| crystal | space group | system | method | remark | result |
|---|---|---|---|---|---|
| orthorhombic calcium dichloride (CaCl2) | Pnma | (102) surface, from the bulk band edges | ML-r²SCAN | - | ionization energy 8.1 eV |
| monoclinic MgIn4Se7 | Pc | Se-on-In antisite defect (Se(In)), defect formation energy minimized over growth conditions | ML-r2SCAN+rVV10 with HSE06 band edges | further charges may be stable | formation energy with Fermi level in mid gap 1.3 eV |
| monoclinic InCdZn2Mn2Cl11 | C2/m | - | ML-r2SCAN+rVV10 | - | bulk modulus 22 GPa |
| interface of β-(Al0.625Ga0.375)2O3 with β-(In0.125Ga0.875)2O3 (substrate: β-Al0.5In0.5GaO3(−201)) | - | - | an ML model of a dielectric-dependent hybrid + SOC | this method failed a lab check | electron barrier from the first layer into the second -1.0 eV |